Machine-learning estimates, not calculations

compound & functional & remark & result \\
\hline
fcc Cu(111)/cubic PbS(111) interface & estimated r2SCAN+rVV10 & this method failed a lab check: work of separation & work of separation per unit area 0.73 J/m^2 \\
cubic MgAu(111)/tetragonal PaAs$_{2}$(001) interface & estimated r2SCAN+rVV10 & - & work of separation per unit area 1.43 J/m^2 \\
trigonal HfTe$_{2}$(0001)/cubic TbHg(111) interface & estimated r2SCAN+rVV10 & - & work of separation per unit area 1.5 J/m^2 \\
P63/mmc AlTi4N3(0001) on P-31m BaSb2O6(10-11) & estimated r2SCAN+rVV10 & this method failed a lab check: work of separation & work of separation per unit area 5.31 J/m^2 \\
rutile RuO$_{2}$(100)/β-Ta$_{2}$N(10-10) interface & estimated r2SCAN+rVV10 & - & work of separation per unit area 4.1 J/m^2 \\
orthorhombic VB(010)/fcc Pt(100) interface & estimated r2SCAN+rVV10 & - & work of separation per unit area 5.71 J/m^2 \\
orthorhombic Co$_{2}$Si(001)/rhombohedral LaSb$_{5}$O$_{12}$(10-14) interface & estimated r2SCAN+rVV10 & this method failed a lab check: work of separation & work of separation per unit area 1.8 J/m^2 \\
post-perovskite CaPtO$_{3}$(011)/cubic SrSe(100) interface & estimated r2SCAN+rVV10 & - & work of separation per unit area 1.18 J/m^2 \\
tetragonal CaHCl(001)/hexagonal GaN(10-10) interface & estimated r2SCAN+rVV10 & - & work of separation per unit area 0.31 J/m^2 \\
orthorhombic Al$_{2}$TiO$_{5}$(010)/cubic CsF(110) interface & estimated r2SCAN+rVV10 & - & work of separation per unit area 0.98 J/m^2 \\
Au(111) on HfGeO4(112) (scheelite structure) & estimated r2SCAN+rVV10 & this method failed a lab check: a work of adhesion's change between two substrates & interface separation energy 0.88 J/m^2 \\
BaO2(001) (I4/mmm) covered by Cu2ZnGeS4(001) (I-42m) & estimated r2SCAN+rVV10 & - & work of separation per unit area 0.6 J/m^2 \\
scheelite-type CaZnF$_{4}$(001)/orthorhombic GeAsSe(001) interface & estimated r2SCAN+rVV10 & - & work of separation per unit area 0.36 J/m^2 \\
SiC(110) (F-43m)/cubic CeO$_{2}$(110) interface & estimated r2SCAN+rVV10 & - & work of separation per unit area 2.05 J/m^2 \\
monoclinic TaSb$_{2}$(20-1)/cubic RbF(100) interface & estimated r2SCAN+rVV10 & this method failed a lab check: work of separation & work of separation per unit area 0.23 J/m^2 \\
cubic ScPt(110)/bcc Na(100) interface & estimated r2SCAN+rVV10 & - & work of separation per unit area 0.98 J/m^2 \\
Pm-3n Mo3Ga(110) on I23 Bi12GeO20(110) & estimated r2SCAN+rVV10 & this method failed a lab check: work of separation & work of separation per unit area 2.68 J/m^2 \\
palmierite-type Ba$_{3}$V$_{2}$O$_{8}$(01-12)/tetragonal ZnGeAs$_{2}$(110) interface & estimated r2SCAN+rVV10 & - & work of separation per unit area 0.69 J/m^2 \\
bcc Mo(100)/cubic PbSe(111) interface & estimated r2SCAN+rVV10 & this method failed a lab check: work of separation & work of separation per unit area 2.77 J/m^2 \\
P-3m1 ZrTe2(0001) on P2/c ZnWO4(110) & estimated r2SCAN+rVV10 & this method failed a lab check: work of separation & work of separation per unit area 0.33 J/m^2 \\
monoclinic ZnAs$_{2}$(100)/cubic Cu$_{3}$VS$_{4}$(110) interface & estimated r2SCAN+rVV10 & - & work of separation per unit area 0.78 J/m^2 \\
cubic PdCu$_{3}$(111)/α-V$_{3}$S(101) interface & estimated r2SCAN+rVV10 & - & work of separation per unit area 3.16 J/m^2 \\
P4/mmm TiAl(110) on I4/mcm CuAl2(101) & estimated r2SCAN+rVV10 & - & work of separation per unit area 2.76 J/m^2 \\
triclinic HfZrO$_{4}$(001) [baddeleyite (001)]/orthorhombic ZnSiN$_{2}$(010) interface & estimated r2SCAN+rVV10 & - & work of separation per unit area 3.21 J/m^2 \\